Neither calculated nor measured, every value below is a machine-learned model's estimate of what the named method would find. Some random noise has been added.

For a complex of the Sb-on-S substitution and one Hf atom in place of a host Mo atom at nearest-neighbour separation in bulk 2H-MoS2 (remark: all defects neutral), the estimated HSE06 pairwise binding energy is 0.0 eV.
When a pair of adjacent defects in Si comprising an extra Al atom between lattice sites and Mo on the Si sublattice (remark: all defects neutral) is treated with estimated HSE06, the pairwise binding energy is about 2.1 eV.
The entry for substitutional H on the O site adjacent to a single Ta interstitial in tetragonal SrTiO3 records the estimated HSE06 binding energy (neutral pair relative to its separate neutral parts, positive if bound) as 1.0 eV.
Evaluating the defect binding energy (pair and separate parts all uncharged, positive means bound) for a complex of Ni occupying one Ge site and a single Ru interstitial at nearest-neighbour separation in SiGe, ordered as zinc blende (the real alloy is random) with estimated HSE06 gives 1.35 eV.
Evaluating the relaxed work of separation (impurity left on the energetically preferred surface) for Cu(111) on B-ended aluminium diboride-type HfB2(0001) with 3.9e14 atoms/cm² of N between them (remark: this method has passed no lab check, and failed one on pairs that react) with estimated r2SCAN+rVV10 gives 3.0 J/m2.
Result for the WSi2/SiGe(001) interface with an extra Ni atom between lattice sites (remark: an idealized interface), estimated r2SCAN level, interfacial segregation energy: about -1.9 eV.
If estimated HSE06 is used for the nearest-neighbour configuration of S at a site normally held by P and one Te atom in place of a host P atom in zinc-blende InP, the resulting association energy (energy released on pairing, with all species neutral) is 0.7 eV.
Evaluating the defect binding energy (pair and separate parts all uncharged, positive means bound) for the first-neighbour pair formed by a single Mn atom replacing W and one Li atom in an interstitial position in WSe2 (P63/mmc) with estimated HSE06 gives 1.7 eV.
For Sb on the C sublattice with Ca occupying one Si site as its nearest neighbour in 3C-SiC, the neutral-pair binding energy (positive when the pair is more stable than its separate neutral parts) at the estimated HSE06 level of theory is 2.4 eV.
In the estimated HSE06 description of the Au interstitial and the Ag interstitial on neighbouring sites in germanium (remark: all defects neutral), the defect-defect binding energy is about 1.21 eV.
Here the interface segregation energy for substitutional Ga at the interface of PtGe on Si(111) (remark: an idealized interface) is given by estimated r2SCAN as -0.6 eV.
Note that the estimated r2SCAN segregation energy (negative when the best interface site is more stable than a site inside the semiconductor) for substitutional Sn on the Ge site at the interface of Cr (bcc) on Ge(111) (remark: an idealized interface) is about 0.1 eV.
